Q: What does ML-r2SCAN+rVV10 give for In3H20C26S10N13 [P-1, No. 2]?
A: The CBM effective mass is 7 m₀.

Task: estimate the ML-r2SCAN+rVV10 result for Si3As2S3 [P2_13, No. 198].
Answer: CBM effective mass 1.5 m₀

Task: estimate the ML-r2SCAN+rVV10 result for gadolinium orthogallate [R-3c, No. 167].
Answer: CBM effective mass 0.6 m₀

Q: What does ML-r2SCAN, over all directions give for PrBi2O4Br [P4/mmm, No. 123]?
A: The CBM effective mass is 0.27 m₀.

Task: estimate the ML-DFT (r2SCAN) result for KAgSnS3 [P2_1/m, No. 11].
Answer: CBM effective mass 0.4 m₀

Q: What does ML-r2SCAN+rVV10 give for C8H16Au2N8Zn [C2/m]?
A: The CBM effective mass is 0.6 m₀.

Q: What does ML-r2SCAN+rVV10 give for K2Rb2SiGeSe8 [P2_1, No. 4]?
A: The CBM effective mass is 1.1 m₀.

Task: estimate the ML-DFT (r2SCAN) result for H4PbC7SN6 [P-3, No. 147].
Answer: CBM effective mass 3 m₀

Q: What does ML-r2SCAN+rVV10 give for LaH26C25Br2NO6 [P21]?
A: The CBM effective mass is 12 m₀.

Task: estimate the ML-r2SCAN+rVV10 result for arsenic trisulfide [P-1, No. 2].
Answer: CBM effective mass 0.9 m₀

Task: estimate the ML-r2SCAN+rVV10 result for CsAu3SeS [P3m1, No. 156].
Answer: CBM effective mass 0.4 m₀

Q: What does ML-r2SCAN+U give for CsCoSbF6 [P3, No. 143]?
A: The CBM effective mass is 29 m₀.